# Values estimated by a neural network

[ML-r²SCAN+rVV10] Al-doped ZrO₂ glass (15 cation % Al) (remark: a learned potential made the glass): density = 5.25 g cm⁻³
[ML-r²SCAN+rVV10] ZrO₂(110) (Pca2₁) grown on La₂TiO₅(100) (Pnma) (remark: this method failed a lab check): work of separation = 2.41 J m-2
[ML-r²SCAN+rVV10] amorphous Si77Zr14Ba9 oxynitride with 50% N (remark: a learned potential made the glass): energy of formation ΔEf = -2.09 eV/atom
[ML-r²SCAN] MnCu7 in Fm-3m, Cu and Mn on each other's sites, charge: 0: antisite pair formation energy (nearby sites) = -0.23 eV
[ML-r²SCAN] RaSr₂CaSi₂O₈ in #164: formation enthalpy = -3.28 eV/atom
[ML-r²SCAN] Ni₂ZnSiS₄ in #7: hole effective mass mh* = 2.28 m0
[ML-r²SCAN+U] Li2CrCl4 in C2/c: shear modulus = 12.1 GPa
[ML-r²SCAN+rVV10] NaGaCsSn₄As₂ in #160: B0 = 33.6 GPa